{"compound": "a-Ge0.22Si0.23Se0.33S0.22", "method": "ML-r2SCAN+rVV10", "remark": "a learned potential made the glass", "formation energy relative to the pure elements [eV atom⁻¹]": -0.31}
{"compound": "a-Hf0.56Ti0.19Al0.18Sr0.07O1.84", "method": "ML-r2SCAN+rVV10", "remark": "a learned potential made the glass", "formation energy relative to the pure elements [eV atom⁻¹]": -3.56}
{"compound": "a-In0.78Ga0.16Sn0.06O1.53", "method": "ML-r2SCAN+rVV10", "remark": "a learned potential made the glass", "formation energy relative to the pure elements [eV atom⁻¹]": -1.81}
{"compound": "a-Ga0.23Sb0.13Te0.4S0.24", "method": "ML-r2SCAN+rVV10", "remark": "a learned potential made the glass", "formation energy relative to the pure elements [eV atom⁻¹]": -0.30}